Values estimated by a neural network:

crystal, theory, remark, eWF [eV]
crystalline Pt on SiO2, ML-r2SCAN, a learned potential made the glass; this method failed a lab check, 5.38
"largely disordered CaOs on HfO2, with 4.5 interfacial O atoms per nm²", ML-r2SCAN, a learned potential made the glass; this method failed a lab check, 3.51
"crystalline Zr3WC4 on ZrO2, with 2 interfacial O atoms per nm²", ML-r2SCAN, a learned potential made the glass; this method failed a lab check, 3.96
Ni3Zr on HfO2, ML-r2SCAN, a learned potential made the glass; this method failed a lab check, 3.91
Y3La on ZrO2, ML-r2SCAN, a learned potential made the glass; this method failed a lab check, 3.59
Ba3Hf on amorphous HfO2, ML-r2SCAN, a learned potential made the glass; this method failed a lab check, 3.26
crystalline W3TiN4 on amorphous HfO2, ML-r2SCAN, a learned potential made the glass; this method failed a lab check, 4.21
crystalline Au3TaN4 on amorphous HfO2 with 4.5 O/nm² between them, ML-r2SCAN, a learned potential made the glass; this method failed a lab check, 5.04
Ti3Zr on SiO2, ML-r2SCAN, a learned potential made the glass; this method failed a lab check, 3.72
"largely disordered Bi3Ca on HfO2, with 7 interfacial O atoms per nm²", ML-r2SCAN, a learned potential made the glass; this method failed a lab check, 4.63
Ag3W on ZrO2, ML-r2SCAN, a learned potential made the glass; this method failed a lab check, 4.02
GaHf on SiO2, ML-r2SCAN, a learned potential made the glass; this method failed a lab check, 4.11